According to ML-G0W0 with spin-orbit coupling, Ti₉GePb₂O₂₁ (C2) has a predicted band gap of 2.59 eV.
According to ML-HSE06, Ag₃LuNp₂S₆ (C2/m) has a predicted band gap of 2.04 eV.
According to ML-HSE06, Zn₂AlAsSe₂ (Cmc2₁) has a predicted band gap of 2.51 eV.
According to ML-HSE06, Bi₃AsSe₆ (Cmc2₁) has a predicted band gap of 1.26 eV.
At the ML-HSE06 level, UPa4S10 (I4/m) shows a predicted band gap of 0.10 eV.
According to ML-HSE06, Ba3F4Cl2 (P1) has a predicted band gap of 7.29 eV.
At the ML-DD-RSH-CAM with spin-orbit coupling level, KNa₂PO₂S₂ (C2) shows a predicted band gap of 6.52 eV.
According to ML-HSE06+D3, CsHO₃ (R3m) has a predicted band gap of 4.83 eV.
At the ML-HSE06 level, TlSbP₂S₆ (P2₁) shows a predicted band gap of 2.75 eV.
At the ML-HSE06 level, Cu₂RhTe₆ (C2/m) shows a predicted band gap of 0.00 eV.
According to ML-DD-r2SCANH with spin-orbit coupling, LiAgGa₂Se₄ (I-4) has a predicted band gap of 2.58 eV.
At the ML-HSE06 level, Cs₄MgCdPb₂ (C2/m) shows a predicted band gap of 0.44 eV.
According to ML-HSE06, Cu3CoS4 (I-42m) has a predicted band gap of 0.00 eV.
According to ML-HSE06, BaYZn₃GaO₇ (P6₃mc) has a predicted band gap of 3.99 eV.
According to ML-HSE06, NaMg9TaAlO13 (P21/c) has a predicted band gap of 1.30 eV.
At the ML-HSE06 level, Y₃₅ScMo₆O₇₂ (P1) shows a predicted band gap of 3.63 eV.
According to ML-HSE06, VAsO₄ (Pnma) has a predicted band gap of 3.25 eV.
According to ML-HSE06, C₁₀H₈F₂O₂ (P-1) has a predicted band gap of 4.30 eV.
At the ML-HSE06 level, SmYMgO₄ (Fd-3m) (remark: 4f levels left out) shows a predicted band gap of 5.00 eV.
According to ML-HSE06, ZnAl9N (R-3m) has a predicted band gap of 0.00 eV.
At the ML-HSE06 level, Cs3Rb9Bi3BO12 (P-1) shows a predicted band gap of 3.34 eV.
At the ML-HSE06 level, Cs₃NaHg₂F₉ (P-3m1) shows a predicted band gap of 0.00 eV.
According to ML-HSE06, Cs₂(ClO₄)Cl (P4/nmm) has a predicted band gap of 4.72 eV.
According to ML-PBE0, LaAsO₄ (P2₁/c) has a predicted band gap of 7.14 eV.
At the ML-HSE06 level, Yb₂NpO₆ (P4₂/mnm) shows a predicted band gap of 3.51 eV.
According to ML-DD-r2SCANH with spin-orbit coupling, Li₆Zn₆PO₄(AsO₄)₅ (P1) has a predicted band gap of 7.14 eV.
According to ML-HSE06, Ni₄Rh₃Pd (C2/m) has a predicted band gap of 0.00 eV.
According to ML-HSE06, Sr5CaIr4O18 (P1) has a predicted band gap of 1.88 eV.
According to ML-HSE06, YAlGaN₃ (P1) has a predicted band gap of 3.61 eV.
According to ML-HSE06, Ag₂ZnBr₄ (I-42m) has a predicted band gap of 3.16 eV.
At the ML-HSE06 level, Cs2FeMg5·H2O (C2/c) shows a predicted band gap of 0.40 eV.
According to ML-GW (G₀W₀@r2SCAN), Gd₂O₂(CN₂) (P-3m1) has a predicted band gap of 5.83 eV.